Estimated by a model fitted to DFT

wurtzite AlN, diffusing Pd interstitials [+2] | ML-HSE06 | migration barrier 1.61 eV
CaF2, Ge atom at an interstitial site, q = +2, fluorite-type | ML-r2SCAN | activation energy for migration 1.86 eV
ZrO2, Sn on interstitial sites with charge +4, tetragonal | ML-estimated r2SCAN | hopping barrier for long-range diffusion 2.58 eV
rhombohedral YOF, P_i carrying total charge +3 | ML-estimated r2SCAN | rate-limiting migration barrier 1.55 eV
BeO, 0 state of the N_O-V_O pair, wurtzite | ML-r2SCAN | migration barrier 3.92 eV
ZnO (P63mc), Fe_Zn–V_Zn complex carrying total charge +1, wurtzite | ML-r2SCAN | migration enthalpy 1.48 eV
zinc-blende GaAs, Co interstitial carrying total charge +2 | surrogate r2SCAN | kinetic barrier to long-range diffusion 0.47 eV
TaN, C substituting Ta and migrating via a Ta vacancy, WC-type | surrogate r2SCAN | energy barrier for diffusion (excluding formation) 3.49 eV